Crystal; Symmetry; System; Functional; Remark; Result
Mg3SiO5; No. 186; -; ML-r2SCAN; -; mean energy of the longitudinal polar phonons 76.9 meV
Ti8RuRh3; No. 123; -; ML-r2SCAN; -; θCW 123 K
ZnTiO3; R-3; O vacancy; ML-HSE06; further charges may be stable; (0/-) thermodynamic transition level below the conduction band edge 0.73 eV
4H silicon carbide (10-10) on a pentaniobium trisilicide (101) (I4/mcm) substrate; -; -; ML-r2SCAN+rVV10; -; shortest nearest-neighbour distance across the interface 2.07 Å
NiHgGa2; No. 63; -; ML-r2SCAN; -; C12 70 GPa
Pd8Sn2B; No. 71; -; ML-r2SCAN; -; ε″ (interband, 5 eV) 6.06
Sr3Nb6Si4O26; No. 25; -; ML-r2SCAN shifted to the HSE06 gap; -; index of refraction along c at a wavelength of 589 nm 2.06
Ag2CaSiP4; No. 121; -; ML-r2SCAN shifted to the HSE06 gap; -; 589 nm refractive index 4.14